A fitted model's guesses for known or invented materials.

Q: What does ML-r2SCAN with HSE06 band edges give for Zn on Cu's site in Cu2GaBS4 in I-4 (in the growth that favours it most) (remark: further charges may be stable)?
A: The midgap formation energy is 1.3 eV.

Q: What does ML-r2SCAN+rVV10 with HSE06 band edges give for a N_Se center in trigonal molybdenum sulfoselenide in P-3m1, trigonal (in the growth environment that most promotes this defect) (remark: further charges may be stable)?
A: The midgap formation energy is 1.0 eV.

Task: estimate the ML model of the study of a defect (r2SCAN, against HSE06's band edges) result for interstitial H in SO2 in P212121 (remark: further charges may be stable).
Answer: ΔEf of the defect at midgap under optimal growth conditions for its formation 1.2 eV

Task: estimate the ML-r2SCAN with HSE06 band edges result for Cl on O's site in Mg2B2O5 in P-1 (in the growth that favours it most) (remark: further charges may be stable).
Answer: midgap formation energy 2.4 eV

Task: estimate the ML model of the study of a defect (r2SCAN, against HSE06's band edges) result for an As_Se center in monoclinic Cd1 Ni2 S2 Se2 Sn1 in C2, monoclinic (remark: further charges may be stable).
Answer: ΔEf of the defect at midgap under optimal growth conditions for its formation 0.9 eV

Q: What does ML-r2SCAN+rVV10 with HSE06 band edges give for a Ga_Be center in tetragonal As4 Be1 Mg1 Sn2 in I-4, tetragonal (in the growth environment that most promotes this defect) (remark: further charges may be stable)?
A: The midgap formation energy is 0.1 eV.

Task: estimate the ML model of the study of a defect (r2SCAN, against HSE06's band edges, with one trapped carrier's self-interaction removed) result for a S_i center in rhombohedral Al7 Ga1 O12 in R-3, rhombohedral (remark: further charges may be stable).
Answer: ΔEf of the defect at midgap under optimal growth conditions for its formation 8.2 eV

Q: What does ML-r2SCAN+rVV10 with HSE06 band edges give for a Ca_Li center in monoclinic As4 Ca4 Ga1 Li1 in P21, monoclinic (in the growth environment that most promotes this defect) (remark: further charges may be stable)?
A: The midgap formation energy is 1.1 eV.

Q: What does an ML model of the study of a defect (r2SCAN, against HSE06's band edges) give for an Au_i center in tetragonal Hf1 O8 Zr3 in I-42m, tetragonal (remark: further charges may be stable)?
A: The ΔEf of the defect at midgap under optimal growth conditions for its formation is 5.5 eV.

Task: estimate the ML-r2SCAN with HSE06 band edges result for Gd vacancy in GdAlO3 in Pa-3 (in the growth that favours it most) (remark: further charges may be stable).
Answer: midgap formation energy 0.1 eV

Task: estimate the ML-r2SCAN+rVV10 with HSE06 band edges result for As on Se's site in BiSe2 in C2/m (in the growth that favours it most) (remark: further charges may be stable).
Answer: midgap formation energy 1.1 eV

Q: What does an ML model of the study of a defect (r2SCAN, against HSE06's band edges) give for a Pt_i center in triclinic C8H11NO3S2 in P-1, triclinic (remark: further charges may be stable)?
A: The ΔEf of the defect at midgap under optimal growth conditions for its formation is 3.2 eV.

Q: What does ML-r2SCAN+rVV10 with HSE06 band edges give for a Sr_i center in monoclinic Cd1 Se3 Sr2 in Cc, monoclinic (in the growth environment that most promotes this defect) (remark: further charges may be stable)?
A: The midgap formation energy is 1.5 eV.

Task: estimate the ML-r2SCAN with HSE06 band edges result for interstitial Ag in Ba5Ta4O15 in P-3m1 (in the growth that favours it most) (remark: further charges may be stable).
Answer: midgap formation energy 2.9 eV

Task: estimate the ML-r2SCAN with HSE06 band edges result for a Cd_i center in trigonal cadmium monosulfide in P3m1, trigonal (in the growth environment that most promotes this defect) (remark: further charges may be stable).
Answer: midgap formation energy 0.7 eV

Q: What does ML-r2SCAN with HSE06 band edges give for Ga on Mg's site in Ba2Mg(BO3)2 in R-3m (in the growth that favours it most) (remark: further charges may be stable)?
A: The midgap formation energy is 0.7 eV.